ZrCrBr6 (space group R3) | ML-r2SCAN+U | bulk modulus: 10 GPa
glassy S-Sb-Si (6 at.% Sb and 6 at.% Si, balance S) | ML-HSE06 (remark: a learned potential made the glass) | predicted gap without tail states: 2.9 eV
cubic RbBeAs (rubidium beryllium arsenide) (space group Fm-3, no. 202) | ML-r2SCAN and r2SCAN+rVV10 | static dielectric constant: 9
β-Al0.25In0.5Ga1.25O3/β-Al1.25In0.5Ga0.25O3 on β-Ga2O3(010) | an ML model of a dielectric-dependent hybrid with spin–orbit coupling (remark: this method failed a lab check) | electron barrier from the first layer into the second: 0.7 eV
a-SiO2/a-HfO2 interface with Mg–Po oxide interlayer (cation ratio 50:50, total cation dose 3.6×10¹⁴ cm⁻²) | ML-r²SCAN (remark: a learned potential made the glass; this method failed a lab check; the HfO2 is largely crystalline) | threshold shift: -0.69 V
orthorhombic CsLiSeO2 (space group Cmc2_1, no. 36) | ML-r2SCAN+rVV10 | mean electron effective mass: 1.3 m_e
monoclinic Y3Al3Sb2O14 (space group C2/m, no. 12) | ML-r²SCAN | bulk modulus: 191 GPa
tetragonal CaSn4Te5 (calcium tin telluride) (space group I4/mmm, no. 139) | ML-r2SCAN+rVV10 | mean electron effective mass: 0.18 m_e
non-crystalline Mg28.7Al11.5Ta4O55.8 | ML-HSE06 (remark: a learned potential made the glass) | predicted gap with tail states: 4.8 eV
ScPd2Ge (space group P63/mmc) | ML-GGA-PBEsol | phonon-limited resistivity at 300 K: 25 μΩ cm
tetragonal AgAlSe2(103) with a TiSi2(010) [Fddd] overlayer | ML-r2SCAN+rVV10 (remark: this method failed a lab check) | work of separation: 1.4 J/m²
orthorhombic MnFe2B4 (manganese iron boride) (space group Immm, no. 71), (112) surface | ML-GGA-PBEsol | surface energy: 2.2 J/m2